Surrogate-model predictions

| Compound | Space group | Case | Method | Result |
|---|---|---|---|---|
| NiSi | Pnma | potassium migration by the vacancy mechanism, orthorhombic, on Si's site, paired with a vacancy of Si | ML-r2SCAN | kinetic barrier to long-range diffusion 2.12 eV |
| SiC | P63mc | diffusing Hf interstitials, q = +1, 4H | surrogate r2SCAN | diffusion barrier 2.16 eV |
| cubic GaSb | - | Ge on Ga's site next to Zn on Ga's site | surrogate HSE06 | binding energy (positive if they attract) (Ge_Ga(+1) + Zn_Ga(-1) → Ge_Ga–Zn_Ga(0)) 0.23 eV |
| bixbyite In2O3 | - | single Be atom replacing In and one N atom in place of a host O atom on neighbouring sites | ML-HSE06 | neutral-state association energy 1.45 eV |
| rock-salt MgO | - | single Nb atom replacing Mg paired with the H interstitial at nearest-neighbour distance | ML-HSE06 | pair binding energy (Nb_Mg(+2) + H_i(+1) → Nb_Mg–H_i(+3)) -0.77 eV |
| zinc-blende ZnTe | - | Pt_i [0] | ML-predicted r2SCAN | migration barrier 0.62 eV |
| zircon, ZrSiO4 | - | N_O-Li_i pair | surrogate HSE06 | neutral binding energy 4.39 eV |
| α-quartz SiO2 | P3221 | Br-on-O substitution paired with the Ga_Si substitutional defect at nearest-neighbour distance | surrogate HSE06 | binding energy evaluated at the valence band's top 1.42 eV |